Neural-network predictions for possibly hypothetical materials (not simulated directly)

Calculations on K(110) on LiF(001) (rock salt structure) with ML-r2SCAN+rVV10 (remark: this method failed a lab check) yield an ideal work of separation of 0.19 J m⁻². Calculations on Cr(110) on top of 4H-structured SiC(11−20) with ML-r2SCAN+rVV10 (remark: this method failed a lab check) yield an ideal work of separation of 3.66 J m⁻². Calculations on Cu(111) on top of YF3(111) with ML-r2SCAN+rVV10 (remark: this method failed a lab check) yield an ideal work of separation of 0.54 J m⁻². Calculations on Fe(110) on top of V-terminated VB2(0001) with ML-r2SCAN+rVV10 (remark: this method failed a lab check) yield an ideal work of separation of 5.34 J m⁻². Calculations on Nb(110) on top of TaN-terminated tungsten carbide-structured TaN(10−11) with ML-r2SCAN+rVV10 (remark: this method failed a lab check) yield an ideal work of separation of 4.02 J m⁻². Calculations on TiN(001) on top of Ca-terminated CaTiO3(010) with ML-r2SCAN+rVV10 (remark: this method failed a lab check) yield an ideal work of separation of 1.04 J m⁻². With ML-r2SCAN+rVV10, we obtain for Fe(110) on BeAl2O4(100) (olivine structure) (remark: this method failed a lab check) an ideal work of separation of 1.96 J m⁻². Calculations on Co(0001) on LaScO3(001) (orthorhombic perovskite structure) with ML-r2SCAN+rVV10 (remark: this method failed a lab check) yield an ideal work of separation of 1.55 J m⁻².